Estimated by a model fitted to DFT

{"compound": "C2/m Hf2Te(001) on Pnma TlF3(010)", "method": "ML-r2SCAN+rVV10", "remark": "this method failed a lab check: work of separation", "work of interfacial separation [J m⁻²]": 4.46}
{"compound": "cubic GaSb(110) grown on tetragonal CuInS2(101)", "method": "ML-r2SCAN+rVV10", "work of interfacial separation [J m⁻²]": 0.74}
{"compound": "cubic Ta(110) grown on cubic NbRh3(111)", "method": "ML-r2SCAN+rVV10", "work of interfacial separation [J m⁻²]": 5.35}
{"compound": "hexagonal Ru7B3(10-10) grown on hexagonal AlTi4N3(0001)", "method": "ML-r2SCAN+rVV10", "work of interfacial separation [J m⁻²]": 5.83}
{"compound": "cubic Mo3Al2C(110) grown on cubic FeCo(110)", "method": "ML-r2SCAN+rVV10", "work of interfacial separation [J m⁻²]": 3.87}
{"compound": "cubic V(110) grown on cubic FeSi(100)", "method": "ML-r2SCAN+rVV10", "remark": "this method failed a lab check: work of separation", "work of interfacial separation [J m⁻²]": 5.44}
{"compound": "rhombohedral PdCoO2(0001) grown on hexagonal Nb5N6(0001)", "method": "ML-r2SCAN+rVV10", "work of interfacial separation [J m⁻²]": 4.13}
{"compound": "Pm-3m TbHg(100) on Pbcn BiVO4(010)", "method": "ML-r2SCAN+rVV10", "remark": "this method failed a lab check: work of separation", "work of interfacial separation [J m⁻²]": 3.18}
{"compound": "cubic Ta(110) grown on tetragonal Ba2SnO4(001)", "method": "ML-r2SCAN+rVV10", "remark": "this method failed a lab check: work of separation", "work of interfacial separation [J m⁻²]": 1.16}
{"compound": "Pm-3m TiRu(100) on P42/nmc HfO2(100)", "method": "ML-r2SCAN+rVV10", "remark": "this method failed a lab check: work of separation", "work of interfacial separation [J m⁻²]": 2.18}
{"compound": "rhombohedral NiTiO3(0001) grown on cubic Li2O(111)", "method": "ML-r2SCAN+rVV10", "work of interfacial separation [J m⁻²]": 1.73}
{"compound": "rhombohedral ZnSnF6(01-12) grown on cubic GaN(110)", "method": "ML-r2SCAN+rVV10", "work of interfacial separation [J m⁻²]": 0.85}
{"compound": "hexagonal ScB2(0001) grown on monoclinic Ni3Sn4(20-1)", "method": "ML-r2SCAN+rVV10", "work of interfacial separation [J m⁻²]": 3.27}
{"compound": "Fm-3m Pt(110) on P4/nmm LaOF(001)", "method": "ML-r2SCAN+rVV10", "remark": "this method failed a lab check: work of separation", "work of interfacial separation [J m⁻²]": 1.15}
{"compound": "I-42d SiO2(101) on P42/mnm ZnF2(101)", "method": "ML-r2SCAN+rVV10", "work of interfacial separation [J m⁻²]": 2.43}
{"compound": "orthorhombic HfSi2(021) grown on tetragonal Nb5Si3(100)", "method": "ML-r2SCAN+rVV10", "work of interfacial separation [J m⁻²]": 3.43}
{"compound": "hexagonal Hf5Al3N(10-10) grown on tetragonal SnO(001)", "method": "ML-r2SCAN+rVV10", "remark": "this method failed a lab check: work of separation", "work of interfacial separation [J m⁻²]": 1.08}
{"compound": "Sb(0001)/BaO-terminated BaSnO3(001) (cubic perovskite type) interface", "method": "ML-r2SCAN+rVV10", "remark": "this method failed a lab check: a work of adhesion's change between two substrates", "work of separation (WoS) [J m⁻²]": 0.44}
{"compound": "tetragonal FePd(001) grown on tetragonal ZnAl2Te4(100)", "method": "ML-r2SCAN+rVV10", "remark": "this method failed a lab check: work of separation", "work of interfacial separation [J m⁻²]": 1.61}
{"compound": "orthorhombic MgGeN2(010) grown on orthorhombic TiP2S6(100)", "method": "ML-r2SCAN+rVV10", "work of interfacial separation [J m⁻²]": 0.43}
{"compound": "cubic TiTc(111) grown on cubic TmMg(100)", "method": "ML-r2SCAN+rVV10", "work of interfacial separation [J m⁻²]": 3.56}
{"compound": "cubic TmMg(100) grown on orthorhombic CrB4(101)", "method": "ML-r2SCAN+rVV10", "work of interfacial separation [J m⁻²]": 3.85}
{"compound": "cubic Ac(110) grown on monoclinic MoO2(010)", "method": "ML-r2SCAN+rVV10", "work of interfacial separation [J m⁻²]": 2.37}
{"compound": "tetragonal PdHg(110) grown on cubic PrMg2(110)", "method": "ML-r2SCAN+rVV10", "work of interfacial separation [J m⁻²]": 2.41}